# Learned estimates of DFT results for real and hypothetical materials

Q: What does ML-r2SCAN give for In and Y on each other's sites in YIn7N8 (Cm) (charge: 0)?
A: The formation energy of a close antisite pair is -0.46 eV.

Q: What does ML-r2SCAN give for Ni and Sn on each other's sites in LaNi4Sn2 (I4/mcm) (charge: 0)?
A: The formation energy of a close antisite pair is 1.76 eV.

Q: What does ML-r2SCAN give for Pd and Al on each other's sites in MnPdAl2 (I4/mmm) (charge: 0)?
A: The formation energy of a close antisite pair is 1.07 eV.

Task: estimate the ML-r2SCAN result for Y and Mg on each other's sites in Ca2YMg3 (P4/mmm) (charge: 0).
Answer: formation energy of a close antisite pair 0.77 eV

Task: estimate the ML-r2SCAN result for Fe and Ge on each other's sites in Hf3Fe4Ge2 (P-62m) (charge: 0).
Answer: formation energy of a close antisite pair 1.27 eV

Q: What does ML-r2SCAN give for Ag and Ga on each other's sites in β-silver gallate (charge: 0)?
A: The formation energy of a close antisite pair is 2.33 eV.

Q: What does ML-r2SCAN give for Ge and Nb on each other's sites in GeNb3Mg6 (P63/mcm) (charge: 0)?
A: The formation energy of a close antisite pair is 1.32 eV.

Q: What does ML-r2SCAN give for Lu and S on each other's sites in LuV6S8 (P2/c) (charge: 0)?
A: The formation energy of a close antisite pair is 7.16 eV.

Q: What does ML-r2SCAN give for Ge and S on each other's sites in Ge4S (P-421c) (charge: 0)?
A: The formation energy of a close antisite pair is 0.79 eV.

Task: estimate the ML-r2SCAN result for C and Cu on each other's sites in Cu6B3CN4 (P3m1) (charge: 0).
Answer: formation energy of a close antisite pair 3.25 eV

Task: estimate the ML-r2SCAN result for Al and Cu on each other's sites in CuAl6 (Cmcm) (charge: 0).
Answer: formation energy of a close antisite pair 0.75 eV

Q: What does ML-r²SCAN+rVV10 give for S and Ta on each other's sites in TaMoS3 (Fdd2) (charge: 0)?
A: The formation energy of a close antisite pair is 6.29 eV.

Task: estimate the ML-r2SCAN result for C and Co on each other's sites in LaTh3Co2C4H2 (C2) (charge: 0).
Answer: formation energy of a close antisite pair 2.41 eV

Q: What does ML-r2SCAN give for Cr and C on each other's sites in Ta2CrFeC3 (P-1) (charge: 0)?
A: The formation energy of a close antisite pair is 4.72 eV.

Q: What does ML-r2SCAN give for Mg and Bi on each other's sites in Mg5CBi2 (P-3m1) (charge: 0)?
A: The formation energy of a close antisite pair is 2.84 eV.

Q: What does ML-r2SCAN give for B and Ni on each other's sites in Ni20GaB14 (Fm-3m) (charge: 0)?
A: The formation energy of a close antisite pair is 2.07 eV.

Q: What does ML-r²SCAN+U give for Sn and Sb on each other's sites in SnSb2O6 (P42/mnm) (charge: 0)?
A: The formation energy of a close antisite pair is -0.30 eV.

Q: What does ML-r2SCAN give for Mg and Zn on each other's sites in ordered Mg0.5Zn0.5SiP2 (I-4) (charge: 0)?
A: The formation energy of a close antisite pair is -0.01 eV.

Q: What does ML-r²SCAN+rVV10 give for Cr and Pt on each other's sites in Pt3CrS6 (R-3) (charge: 0)?
A: The formation energy of a close antisite pair is 0.21 eV.

Q: What does ML-r2SCAN give for Cr and Ge on each other's sites in Cr5Ge3 (I4/mcm) (charge: 0)?
A: The formation energy of a close antisite pair is 1.23 eV.

Q: What does ML-r2SCAN give for Sn and Rh on each other's sites in MgRuRhSn (Pmmn) (charge: 0)?
A: The formation energy of a close antisite pair is 2.36 eV.

Task: estimate the ML-r2SCAN result for Re and Pd on each other's sites in Re7Pd9 (I4/mmm) (charge: 0).
Answer: formation energy of a close antisite pair 0.36 eV

Q: What does ML-r2SCAN give for Al and In on each other's sites in ordered In0.75Al0.25As (P-43m) (charge: 0)?
A: The formation energy of a close antisite pair is -0.07 eV.

Task: estimate the ML-r2SCAN result for In and Hf on each other's sites in LiYHf2Cd2In4 (I4/mmm) (charge: 0).
Answer: formation energy of a close antisite pair 1.48 eV

Task: estimate the ML-r2SCAN result for Co and Y on each other's sites in Y7GaFe3Co21 (C2) (charge: 0).
Answer: formation energy of a close antisite pair 1.86 eV

Q: What does ML-r2SCAN give for Ti and Sn on each other's sites in Tl2TiSn (Fm-3m) (charge: 0)?
A: The formation energy of a close antisite pair is 1.04 eV.

Q: What does ML-r²SCAN+rVV10 give for In and Se on each other's sites in InSe (Fm-3m) (charge: 0)?
A: The formation energy of a close antisite pair is 1.88 eV.

Task: estimate the ML-r2SCAN result for C and Ti on each other's sites in Ti4InC2 (R-3m) (charge: 0).
Answer: formation energy of a close antisite pair 9.52 eV

Q: What does ML-r2SCAN give for Pd and Ge on each other's sites in Ca3Pd3Ge (Cmcm) (charge: 0)?
A: The formation energy of a close antisite pair is 0.71 eV.

Q: What does ML-r2SCAN give for Pd and Fe on each other's sites in Fe2PdAg (I4/mmm) (charge: 0)?
A: The formation energy of a close antisite pair is 0.06 eV.

Task: estimate the ML-r2SCAN result for Ru and Sc on each other's sites in ScRuZn (Imma) (charge: 0).
Answer: formation energy of a close antisite pair 2.07 eV

Q: What does ML-r2SCAN give for Al and Ti on each other's sites in Ti13Al3Sn2C7 (P42/mmc) (charge: 0)?
A: The formation energy of a close antisite pair is 1.83 eV.